Machine-learning estimates, not calculations

{"compound": "P42/mnm MoO2(100) on Pm-3m VTc(110)", "method": "surrogate r2SCAN+rVV10", "work of separation [J m-2]": 3.45}
{"compound": "orthorhombic phosphorus (010) with a tetragonal dihafnium silicide (211) overlayer", "method": "surrogate r2SCAN+rVV10", "remark": "this method failed a lab check: work of separation", "work of separation [J m-2]": 2.13}
{"compound": "Im-3m Li(100) on I4/mmm K2HgO2(001)", "method": "surrogate r2SCAN+rVV10", "remark": "this method failed a lab check: work of separation", "work of separation [J m-2]": 0.57}
{"compound": "palladium (001) coating on B-terminated ditantalum boride (001)", "method": "surrogate r2SCAN+rVV10", "remark": "this method has passed no lab check, and failed one on pairs that react", "work of separation [J m-2]": 4.6}
{"compound": "P63/mmc Pt2Si3(0001) on Pm-3m FeNi3(100)", "method": "surrogate r2SCAN+rVV10", "work of separation [J m-2]": 3.7}
{"compound": "trigonal Hf2N2S (01-11) with a tetragonal copper zinc germanium sulfide (110) overlayer", "method": "surrogate r2SCAN+rVV10", "work of separation [J m-2]": 0.63}
{"compound": "rock-salt sodium iodide (100) with a bcc tungsten (111) overlayer", "method": "surrogate r2SCAN+rVV10", "remark": "this method failed a lab check: work of separation", "work of separation [J m-2]": 0.63}
{"compound": "titanium disilicide (010) [Fddd] with an orthorhombic Cu2SnTe3 (101) overlayer", "method": "surrogate r2SCAN+rVV10", "work of separation [J m-2]": 1.34}